Estimates, from a fitted model

Columns: ML-estimated band gap [eV]; ML-estimated electronic dielectric constant; ML-estimated Debye temperature [kelvins]; ML-estimated formation energy [eV/atom]; ML-estimated volume per atom [Å³]
Mg<sub>2</sub>Si<sub>0.15</sub>Ge<sub>0.85</sub>O<sub>4</sub> [#62]: 6.47, 2.9, 638, -2.8, 10.79
La<sub>0.98</sub>Fe<sub>0.4</sub>Zn<sub>0.6</sub>O<sub>3</sub>: 1.60, 5.5, 407, -2.8, 11.96
SnGd<sub>4</sub>S<sub>4</sub>O<sub>4</sub> [#12]: 2.20, 5.8, 308, -2.8, 18.13
Bi<sub>8</sub>Cl<sub>2</sub>O<sub>11</sub>: 2.83, 5.1, 195, -1.3, 18.46
Bi2As4O13: 3.50, 4.3, 365, -1.4, 12.87
KBiS<sub>4</sub>: 1.72, 6.3, 186, -0.57, 26.5
Sr<sub>4.6</sub>Eu<sub>0.4</sub>Tm<sub>8</sub>Zn<sub>4</sub>S<sub>21</sub>: 2.68, 5.7, 287, -2.1, 22.0
Zn<sub>0.98</sub>Cu<sub>1.93</sub>Si<sub>1.03</sub>Se<sub>3.75</sub>S<sub>0.25</sub>: 2.25, 7.1, 275, -0.54, 21.1
Rb<sub>0.06</sub>Cs<sub>1.94</sub>TiAg<sub>2</sub>S<sub>4</sub>: 2.44, 4.7, 195, -1.1, 27.5
Cd0.3Mn0.7Cr2S4: 1.47, 7.8, 333, -0.9, 18.50
Mg<sub>3</sub>SeO<sub>6</sub>: 4.68, 2.9, 615, -2.3, 10.82
B8Bi2Cd3Se20Tl4: 1.54, 7.5, 163, -0.33, 24.1
Zn<sub>0.94</sub>Cu<sub>0.06</sub>S: 3.05, 5.2, 333, -1.0, 19.57
Sc2Zn3C3: 0.93, 10, 537, -0.38, 12.28
Hg0.97Sn0.03Se: 0.57, 11, 146, -0.23, 28.1
Gd2W4O15: 4.19, 3.8, 301, -2.6, 15.00